Surrogate-model predictions

P21/c Co2Al9(101) on I41/amd NbBO4(100) by surrogate r2SCAN+rVV10 (remark: this method failed a lab check: work of separation) -> work of interfacial separation 1.8 J m⁻²
orthorhombic VB (010) with a C15 YRh2 (100) overlayer by surrogate r2SCAN+rVV10 -> work of interfacial separation 4.4 J m⁻²